1. amorphous Al45Sn38La17 oxynitride with 12% N: an ML model of a learned potential density 4.52 g/cm³